ML estimates for known or invented materials (not simulated directly):

crystal & space group & system & theory & remark & result \\
\hline
tetragonal InCa₂Cu₂ & #127 & - & ML-r²SCAN & - & modulus of rigidity 24.4 GPa \\
monoclinic Ti₆Ga₃B₄P₂ & #8 & (22-1) slab & ML-r²SCAN & - & electron work function 4.28 eV \\
F-terminated diamond(110) contacted by MoSi₂ & - & - & ML-r2SCAN with HSE06 band edges & this method failed a lab check & Schottky barrier Φ_n 1.30 eV \\
Sc3O2Sb & Immm & O and Sb on each other's sites, charge: 0 & ML-r²SCAN & - & swap energy ΔE_swap for two nearby atoms 2.95 eV \\
hexagonal InAs & #186 & Mg in an interstitial position & an ML model of the study of a defect (r2SCAN+rVV10, against HSE06's band edges) & further charges may be stable & mid-gap defect formation energy in the most favourable chemical-potential limit 0.60 eV \\
melt-quenched amorphous La₀.₅₂Si₀.₄₈Ox & - & - & ML-r²SCAN & a learned potential made the glass & ε_s 14.6 \\
rhombohedral Tl₂CoGeO₆ & #146 & - & ML-r2SCAN, quasi-harmonic to first order & - & r2SCAN-calculated average linear thermal expansivity at room temperature 8.8 ×10⁻⁶ K⁻¹ \\
tetragonal HgCdTe₂(001) [zincblende (100)]/cubic ErAs(100) stack & - & - & ML-r2SCAN+rVV10 & this method failed a lab check & work of separation per unit area 0.54 J m⁻² \\
orthorhombic Mg₄Se₃S & #25 & (010) slab & ML-RPBE & - & RPBE adsorption energy of OH 0.78 eV \\
monoclinic Y₂Pd₅Ga & #4 & - & ML-r²SCAN & - & plasma energy 2.94 eV \\
junction between Al₀.₆₈₇₅Ga₀.₃₁₂₅As₀.₁₈₇₅Sb₀.₈₁₂₅ and Al₀.₇₅In₀.₂₅As, strained to GaSb (110) & - & - & ML-HSE06+SOC & this method failed a lab check & E_v(Al₀.₆₈₇₅Ga₀.₃₁₂₅As₀.₁₈₇₅Sb₀.₈₁₂₅) - E_v(In₀.₂₅Al₀.₇₅As) 0.43 eV \\
hexagonal Ta₂AgRhS₆ & #187 & - & ML-HSE06 & - & predicted energy gap 0.00 eV \\